Surrogate-model predictions for materials that may not exist:

[ML-r2SCAN meta-GGA] orthorhombic Ag1 Ge1 La1 Zn2 [Imm2, orthorhombic]: states at the Fermi level = 0.327 per eV per atom
[ML-r2SCAN meta-GGA] tetragonal Ga1 Sn4 Sr5 [P4/mmm, tetragonal]: states at the Fermi level = 0.415 per eV per atom